Cd₂GeSe₄ (space group Pnma), Se interstitial / ML-r2SCAN with HSE06 band edges (remark: further charges may be stable) / transition level ε(1+/0) measured from the VBM 0.45 eV
AcSmSi₄F₂ (space group Imm2) / ML-DFT (r2SCAN) / bulk modulus B 81 GPa
Sr₄WN₄Cl₂ (space group P2₁/m) / ML-r2SCAN and r2SCAN+rVV10 / high-frequency dielectric constant 3.92
Ca4AsNTe (space group Cmcm) / ML-hybrid DFT (HSE06) / predicted band gap 1.53 eV
AgNiScF₆ (space group P3̄1c) / ML-hybrid DFT (HSE06) / high-frequency dielectric constant 2.28
HfO₂(010) [Pbca]/CeO₂(111) interface / ML-r2SCAN+rVV10 with HSE06 band edges / valence band lineup (HfO₂ measured from CeO₂) -0.24 eV
amorphous Ge₀.₉Al₀.₁O₁.₉₅/4H-SiC stack / ML-r2SCAN with hybrid band edges (remark: a learned potential made the glass; this method failed a lab check) / electron barrier height 0.08 eV
Zn9Se4S2O27 (space group R-3m) / ML-hybrid DFT (HSE06) / predicted band gap 4.34 eV
CsSiBiPtS3 (space group P2/m), at 300 K / ML-r2SCAN+rVV10 / phonon thermal conductivity of the isotopically pure crystal 0.96 W/(m K)
Ag2Al2Te3O (space group C2), Te vacancy / ML-r2SCAN+rVV10 with HSE06 band edges (remark: further charges may be stable) / transition level ε(0/1−) measured from the VBM 1.22 eV
GaN(0001̄) with a Ni₄B₃ overlayer / ML-r2SCAN with HSE06 band edges (remark: this method failed a lab check) / n-type Schottky barrier 0.44 eV
Ru3Al4Si2 (space group C2) / ML-hybrid DFT (HSE06) / predicted band gap 0.55 eV
Sn₂MoO₄ (space group Pbam) / ML-r2SCAN+rVV10 / E_f -1.66 eV per atom
MgGa₂Se₄(0 1 1) surface (space group Cccm) / ML-DFT (r2SCAN) / E_vac − E_VBM 6.40 eV
Bi₂MgPtO₆(1 1 3̄) surface (space group P2₁/c) / ML-DFT (r2SCAN) / E_surf 1.07 J m⁻²
non-crystalline Si–Mg–O–N (30.6 at.% Si, 6.3 at.% Mg, 54.3 at.% O and 8.8 at.% N) / an ML model of a learned potential / dens. 2.45 g/cc
Cu₃Au(111) on rock salt-structured VN(001) / ML-r2SCAN+rVV10 (remark: this method failed a lab check) / ideal work of separation 1.69 J m⁻²
non-crystalline Y₁₆.₂Si₁₁.₇Al₉.₈O₆₂.₃ / ML-DFT (r2SCAN) (remark: a learned potential made the glass) / energy of formation (E_form) -3.38 eV per atom
Zr₃ZnB (space group Cmcm) / ML-DFT (r2SCAN) / ρ(300 K) 76 μΩ-cm
Y₂MoO₆ (space group C2/c), neutral Y vacancy, at the Y-rich extreme / ML-DFT (r2SCAN) / ΔEf 12.22 eV
C18H12N2O4 (space group P-1) / ML-hybrid DFT (HSE06) (remark: without LO-TO splitting) / highest Γ-point phonon frequency 3221 cm-1
LaSb(3 2 1) surface (space group Pm3̄m) / ML-r2SCAN+rVV10 / E_surf 0.71 J m⁻²
HfGaAl (space group Cmmm) / ML-DFT (r2SCAN) / rigidity modulus 79 GPa
DyGa (space group Cmcm) / ML-DFT (r2SCAN) (remark: without LO-TO splitting) / highest Γ-point phonon frequency 199 cm-1
NiVP (space group Pnma) / ML-DFT (r2SCAN) / unscreened plasma frequency 1.34 eV
CaSnN₂(101̄4) surface (space group R3̄m) / ML-DFT-LDA / E_vac − E_VBM 4.08 eV
Li5Zn2Ni3In5O15 (space group C2) / ML-DFT (r2SCAN) / E_f -1.75 eV per atom
Na₂HPO₄ (space group P2₁/c) / ML-DFT (r2SCAN) / bulk modulus B 50.0 GPa
amorphous Hf74Si13W7La6 oxide / ML-r2SCAN+rVV10 (remark: a learned potential made the glass) / dens. 7.97 g/cc
monolayer BiOCl on ZrSiS / ML-r2SCAN+rVV10 / unrelaxed W_sep 0.23 J m⁻²
Sn (space group Fd3̄m), isolated Nb impurity / ML-DFT (r2SCAN) / ΔH_sol (elemental solute reference) 2.75 eV
HgInGaO4 (space group Cmcm) / ML-hybrid DFT (HSE06) / predicted band gap 1.83 eV